junction between NaSbO3 and LaSc0.5In0.5O3, (001) orientation, at the in-plane lattice constant of BaSnO3
functional: an ML model of a dielectric-dependent hybrid+SOC
remark: this method failed a lab check
electron barrier from NaSbO3 into LaSc0.5In0.5O3: 3.95 eV

AgNb0.75Sb0.25O3/LaAl0.75Sc0.25O3 on AgTa0.25Sb0.75O3(001)
functional: an ML model of a dielectric-dependent hybrid+SOC
remark: this method failed a lab check
electron barrier from AgNb0.75Sb0.25O3 into LaAl0.75Sc0.25O3: 2.96 eV

junction between β-(Al0.625Ga0.375)2O3 and β-(Al0.375Ga0.625)2O3, (010) orientation, at the in-plane lattice constant of β-Al0.5Ga1.5O3
functional: an ML model of a dielectric-dependent hybrid+SOC
remark: this method failed a lab check
electron barrier from β-Al1.25Ga0.75O3 into β-Al0.75Ga1.25O3: -0.54 eV

SrGeO3/K0.5Na0.5SbO3 on CaTiO3(001)
functional: an ML model of a dielectric-dependent hybrid+SOC
remark: this method failed a lab check
electron barrier from SrGeO3 into K0.5Na0.5SbO3: -0.18 eV

junction between β-Al1.25In0.5Ga0.25O3 and β-AlIn0.5Ga0.5O3, (−201) orientation, at the in-plane lattice constant of β-AlIn0.25Ga0.75O3
functional: an ML model of a dielectric-dependent hybrid+SOC
remark: this method failed a lab check
electron barrier from β-Al1.25In0.5Ga0.25O3 into β-AlIn0.5Ga0.5O3: -0.34 eV

junction between SrZr0.25Ge0.75O3 and BiAl0.25Sc0.75O3, (001) orientation, at the in-plane lattice constant of PbHfO3
functional: an ML model of a dielectric-dependent hybrid+SOC
remark: this method failed a lab check
electron barrier from SrZr0.25Ge0.75O3 into BiAl0.25Sc0.75O3: 0.06 eV

junction between β-(Al0.125Ga0.875)2O3 and β-Al1.25In0.25Ga0.5O3, (−201) orientation, at the in-plane lattice constant of β-Al0.5Ga1.5O3
functional: an ML model of a dielectric-dependent hybrid+SOC
remark: this method failed a lab check
electron barrier from β-Al0.25Ga1.75O3 into β-Al1.25In0.25Ga0.5O3: 0.58 eV

junction between Ba0.5Ca0.5Zr0.75Hf0.25O3 and Ca0.5Pb0.5Sn0.25Ti0.75O3, (001) orientation, at the in-plane lattice constant of PbSnO3
functional: an ML model of a dielectric-dependent hybrid+SOC
remark: this method failed a lab check
electron barrier from Ba0.5Ca0.5Zr0.75Hf0.25O3 into Ca0.5Pb0.5Sn0.25Ti0.75O3: -1.63 eV

junction between KTa0.5Nb0.5O3 and PbZrO3, (001) orientation, at the in-plane lattice constant of K0.5Na0.5TaO3
functional: an ML model of a dielectric-dependent hybrid+SOC
remark: this method failed a lab check
electron barrier from KTa0.5Nb0.5O3 into PbZrO3: 0.77 eV

junction between LaAl0.75Sc0.25O3 and Ba0.5Ca0.5SnO3, (001) orientation, at the in-plane lattice constant of Ba0.5Pb0.5TiO3
functional: an ML model of a dielectric-dependent hybrid+SOC
remark: this method failed a lab check
electron barrier from LaAl0.75Sc0.25O3 into Ba0.5Ca0.5SnO3: -2.54 eV

junction between β-(In0.25Ga0.75)2O3 and β-Ga2O3, (−201) orientation, at the in-plane lattice constant of β-In0.25Ga1.75O3
functional: an ML model of a dielectric-dependent hybrid+SOC
remark: this method failed a lab check
electron barrier from β-In0.5Ga1.5O3 into β-Ga2O3: 0.06 eV

Ba0.5Sr0.5Sn0.25Ti0.75O3/PbSnO3 on Ca0.5Pb0.5Zr0.5Sn0.5O3(001)
functional: an ML model of a dielectric-dependent hybrid+SOC
remark: this method failed a lab check
electron barrier from Ba0.5Sr0.5Sn0.25Ti0.75O3 into PbSnO3: 0.06 eV